ML-r²SCAN gives AlTl in contact with amorphous ZrO2 (remark: a learned potential made the glass) a work of separation W_sep without relaxation of 1.26 J m-2.
ML-r²SCAN gives SbY in contact with amorphous Al2O3 (remark: a learned potential made the glass) a work of separation W_sep without relaxation of 1.57 J m-2.
ML-r²SCAN predicts that Sn3Fe in contact with amorphous SiO2 (remark: a learned potential made the glass) has a work of separation W_sep without relaxation of 0.04 J m-2.
ML-r²SCAN gives crystalline Cr3Pt in contact with amorphous HfO2 (remark: a learned potential made the glass) a work of separation W_sep without relaxation of 2.98 J m-2.